europium diiodide [P-3m1] by ML-r2SCAN+rVV10 shifted to the HSE06 gap → index of refraction at 589 nm 1.99
silver ferrite [R-3m] by ML-r2SCAN+U shifted to the HSE06 gap → index of refraction at 589 nm 2.68